ML-r2SCAN predicts that the (11-1) surface of Ca2YNbO6 (P21/c) has an ionization potential of 5.5 eV.
ML-r2SCAN gives the (0001) facet of Mg3Cs2H8 (#166) an ionization potential of 3.1 eV.